Estimates for ideal, clean interfaces

{"formula": "CoGe2 (110)/Co2Al9 (011)", "xc": "ML-predicted r²SCAN+rVV10", "work of separation [J/m²]": 2.91}
{"formula": "TiW (111) [bcc (111)]/Sr2Nb2O7 (010)", "xc": "ML-predicted r²SCAN+rVV10", "remark": "this method failed a lab check: work of separation", "work of separation [J/m²]": 2.62}
{"formula": "P63/mmc Ti3SiC2(10-12) on I-42m Cu2CdSnTe4(001)", "xc": "ML-predicted r²SCAN+rVV10", "remark": "this method failed a lab check: work of separation", "work of separation [J/m²]": 1.22}
{"formula": "BaBr2 (001)/Zn2PN3 (100)", "xc": "ML-predicted r²SCAN+rVV10", "work of separation [J/m²]": 0.54}
{"formula": "HfRu (110)/TaSi2 (10-10)", "xc": "ML-predicted r²SCAN+rVV10", "work of separation [J/m²]": 4.54}
{"formula": "P-3m1 HfSe2(0001) on I4/mmm Ca4P2O(101)", "xc": "ML-predicted r²SCAN+rVV10", "work of separation [J/m²]": 0.58}
{"formula": "cubic ZrO2 (111)/CaZn2As2 (0001)", "xc": "ML-predicted r²SCAN+rVV10", "work of separation [J/m²]": 0.57}
{"formula": "W5Si3 (100)/AlB2-type YSi2 (11-20)", "xc": "ML-predicted r²SCAN+rVV10", "work of separation [J/m²]": 2.24}
{"formula": "orthorhombic SrZrO3 (001)/Ca3SnO (100)", "xc": "ML-predicted r²SCAN+rVV10", "work of separation [J/m²]": 1.05}
{"formula": "Pbam Ti9Se2(010) on F-43m AlAs(110)", "xc": "ML-predicted r²SCAN+rVV10", "remark": "this method failed a lab check: work of separation", "work of separation [J/m²]": 1.28}
{"formula": "Fd-3m SrPd2(111) on F-43m ZnS(110)", "xc": "ML-predicted r²SCAN+rVV10", "remark": "this method failed a lab check: work of separation", "work of separation [J/m²]": 1.14}
{"formula": "P2/c InNbO4(010) on Fm-3m NaCl(100)", "xc": "ML-predicted r²SCAN+rVV10", "work of separation [J/m²]": 0.4}